Predictions of a model fitted to DFT for materials that may not exist (not simulated directly)

When N on the Se site (N(Se)) in tetragonal AgIn2PSe2 [I-4m2, tetragonal] (in the growth environment that most promotes this defect) is calculated with ML-r2SCAN+rVV10 with HSE06 band edges (remark: further charges may be stable), the formation energy for EF in the middle of the band gap is 3.29 eV.